* SrSn$_2$F$_6$ [C2/m, monoclinic]: ML-r²SCAN+rVV10 hole mass 2.16 m_e
* Ca$_8$Sc$_3$Al$_4$BiTe$_{20}$ [R32, rhombohedral]: ML-r²SCAN+rVV10 hole mass 1.19 m_e